Al0.9375Ga0.0625As0.75P0.25/In0.125Ga0.875As heterojunction on a (001) GaAs substrate | ML-HSE06 + spin-orbit coupling (remark: this method failed a lab check) | band offset CBM(In0.125Ga0.875As) − CBM(Al0.9375Ga0.0625As0.75P0.25): -0.16 eV
Ge/Al0.125Ga0.875Sb on In0.75Al0.25As(001) | ML-HSE06 + spin-orbit coupling (remark: this method failed a lab check) | band offset CBM(Al0.125Ga0.875Sb) − CBM(Ge): 0.81 eV